Approximate values from a learned model for possibly hypothetical materials:

When ScNi5SnSb3 (C2/m) is calculated with ML-DFT (r2SCAN), the formation enthalpy is -0.35 eV atom⁻¹.
When amorphous Al77Si23 oxynitride with 35% N is calculated with ML-r2SCAN+rVV10 (remark: a learned potential made the glass), the formation energy per atom (E_form) is -2.45 eV atom⁻¹.
When Sc2O2Se (P6_3/mmc) is calculated with ML-r2SCAN+rVV10, the r2SCAN-BTE orientationally averaged lattice thermal conductivity at room temperature in the isotopically pure limit is 14.8 W/(m·K).
When Mg on In's site in InGaP2 (I-42d) is calculated with ML-r2SCAN with HSE06 band edges (remark: further charges may be stable), the E(-/0) - E_VBM is 0.03 eV.
When BaPd(SO4)2 (C2/m) is calculated with ML-DFT (r2SCAN), the mh* is 5.7 m₀.
We ran ML-hybrid DFT (HSE06) on the (1 1 0) face of CsLiGeO3 (Pna2_1) (from the bulk band edges) and found that its ionization energy is 5.30 eV.
When the (3 3 1) face of Nb6Ru7Ga16 (Fm-3m) is calculated with ML-RPBE, the RPBE-calculated hydrogen adsorption energy ΔE_H* is -0.78 eV.
We ran ML-DFT (r2SCAN) on a single zinc impurity atom in A15 W and found that its solution energy relative to the elemental solute is 0.99 eV.
We ran ML-r2SCAN with hybrid band edges on a film of a-Zr0.9Dy0.1O1.95 on GaP (remark: a learned potential made the glass; this method failed a lab check; 4f levels left out) and found that its conduction band offset (barrier for electrons) is 0.98 eV.
We ran ML-hybrid DFT (HSE06) on CoIn2MoO8 (Cmmm) and found that its predicted band-gap energy is 1.53 eV.
When amorphous Si–Al–O–N (32 at.% Si, 7.5 at.% Al, 30.8 at.% O and 29.6 at.% N) is calculated with ML-r2SCAN+rVV10 (remark: a learned potential made the glass), the formation energy per atom (E_form) is -1.98 eV atom⁻¹.
When K2TaNbO6 (R3) is calculated with ML-DFT (r2SCAN), the r2SCAN-BTE orientationally averaged lattice thermal conductivity at room temperature in the isotopically pure limit is 2.80 W/(m·K).
When SrZn3Ti4O12 (Im-3) is calculated with ML-hybrid DFT (HSE06), the predicted band-gap energy is 3.57 eV.
When a LaIr2 contact to H-terminated diamond(111) is calculated with ML-DFT (r2SCAN), the specific interfacial energy is 0.39 J/m^2.
When a crystalline AgTi/a-ZrO2 stack is calculated with ML-DFT (r2SCAN) (remark: a learned potential made the glass), the unrelaxed W_sep is 3.15 J/m^2.
When the (3 3 1) face of Sc2PdGa (Fm-3m) is calculated with ML-DFT (r2SCAN), the surface energy σ is 1.36 J/m^2.